Estimates for ideal, clean interfaces

Formula  Method  Remark  Work of separation [J/m²]
orthorhombic Y₃Ge₄(001) deposited on orthorhombic ScGe(111)  surrogate r2SCAN+rVV10  -  1.64
4H SiC(10-10) deposited on tetragonal ThSiO₄(110)  surrogate r2SCAN+rVV10  -  1.65
cubic LaSe(100) deposited on cubic Mg₂Ge(110)  surrogate r2SCAN+rVV10  this method failed a lab check: work of separation  1.22
P42/mnm TaO2(100) on Im-3m W(110)  surrogate r2SCAN+rVV10  -  2.38
cubic ScAl₃(100) deposited on monoclinic Al₂O₃(100)  surrogate r2SCAN+rVV10  this method failed a lab check: work of separation  0.71
Fm-3m Co2MnAl(100) on P6322 Ni3N(0001)  surrogate r2SCAN+rVV10  -  4.62
trigonal TiSe₂(0001) deposited on monoclinic Te₂O₅(100)  surrogate r2SCAN+rVV10  this method failed a lab check: work of separation  0.22
cubic Al(100) deposited on hexagonal Nb₅N₆(10-10)  surrogate r2SCAN+rVV10  -  2.96
I-42m Cu2CdSnS4(001) on Pbca PdS2(001)  surrogate r2SCAN+rVV10  -  0.46
interface between Ce(111) and B-terminated AlB₂(0001)  surrogate r2SCAN+rVV10  this method has passed no lab check, and failed one on pairs that react  3.95
monoclinic Ta₂Te₃(20-1) deposited on hexagonal TaSi₂(10-11)  surrogate r2SCAN+rVV10  -  0.78
I4/mcm Ir3Si(001) on P-62m TaN(10-10)  surrogate r2SCAN+rVV10  -  4.58